Predictions of a model fitted to DFT (not calculations):

Crystal	Symmetry	Case	Functional	Remark	Result
Pd8Zn2Bi	C2/m	-	ML-r2SCAN meta-GGA	-	B$_0$ 153 GPa
cubic In$_8$SnSb$_6$S	F$\bar{4}$3m	-	ML-r2SCAN meta-GGA	-	estimated E$_g$ 0.00 eV
orthorhombic Ir$_2$NiSi$_3$	Cmmm	(100) surface	ML-r2SCAN meta-GGA	-	vacuum work function 4.90 eV
Sc3NiCu2In3	P-62m	-	ML-r2SCAN meta-GGA	-	electron-phonon resistivity at 300 K 33.7 μΩ cm
monoclinic SrAgTaS$_4$	P2$_1$/m	-	ML-r²SCAN+rVV10	without LO-TO splitting	top zone-centre optical mode 447 cm⁻¹
cubic NbGe$_5$	Fm$\bar{3}$m	-	ML-r2SCAN meta-GGA	-	formation energy from the elements 0.16 eV per atom
Sn4ZrTi3O12	I4mm	-	ML-G0W0 with spin-orbit coupling	-	estimated E$_g$ 2.97 eV
tetragonal BaTiIr$_8$Pt$_8$	I4mm	(001) surface	an ML model of the study of adsorption in HSE06 (starting from r²SCAN's structures)	-	hydrogen adsorption energy calculated with the HSE06 hybrid functional -0.41 eV